Surrogate-model predictions

Task: estimate the ML-r2SCAN result for Sn_C–V_C pair [+2] in SiC (3C).
Answer: migration barrier 6.15 eV

Q: What does ML-estimated r2SCAN give for Li hopping via vacancies in Al2O3 [C2/m] (θ-phase, on Al's site, paired with a vacancy of Al, charge -5)?
A: The rate-limiting migration barrier is 2.14 eV.

Q: What does ML-estimated HSE06 give for Hf in place of one Ga atom next to a vacant Ga site in wurtzite GaN?
A: The pair binding energy (Hf_Ga(+1) + v_Ga(-3) → Hf_Ga–v_Ga(-2)) is 1.88 eV.

Q: What does surrogate HSE06 give for Nb_In bound to a nearest-neighbour In vacancy, q = -1 in InP (zinc-blende)?
A: The energy barrier for diffusion (excluding formation) is 1.86 eV.

Task: estimate the ML-predicted HSE06 result for a H interstitial beside a Cr interstitial in β-Ga2O3 (remark: shallow levels aren't counted).
Answer: energy of the +3/+2 transition above the valence band top 2.48 eV

Q: What does ML-estimated HSE06 give for an interstitial Mn atom as a nearest neighbour of the Pt_Si substitutional defect in diamond cubic Si [Fd-3m] (remark: shallow levels aren't counted)?
A: The distance of the +2/+1 level below the conduction band is 1.1 eV.

Task: estimate the surrogate HSE06 result for P on Zr's site next to a vacancy of O in monoclinic ZrO2 [P21/c].
Answer: binding energy for E_F pinned at the host's own trapped hole's level 0.44 eV

Task: estimate the ML-HSE06 result for one P atom in place of a host O atom with Zr on the Si sublattice as its nearest neighbour in alpha-quartz SiO2 (remark: shallow levels aren't counted).
Answer: +1/0 thermodynamic level (from VBM) 3.22 eV